Estimates, from a fitted model

Columns: ML-estimated melting point [K]; ML-estimated thermal conductivity [W m⁻¹ K⁻¹]; ML-estimated Young's modulus [GPa]; ML-estimated formation energy [eV/atom]; ML-estimated volume per atom [Å³]
Y₃Ga₅S₁₂ is 1350 2.19 77 -1.47 22
MgBa2F6 is 1319 2.43 82 -4.08 15.1
Ti7Si5Ge2 is 2053 10.9 239 -0.75 15.2
AgHf is 1689 42.7 152 -0.13 19.3
ZrFe₅ is 1729 17.6 193 -0.14 13.5
Ta2Se2O9 is 1205 2.43 82 -2.05 14.5
RbCdI₃ is 664 0.372 18.3 -1.13 40
BeBr₀.₀₈Cl₁.₉₂ is 592 2.45 19.4 -1.67 23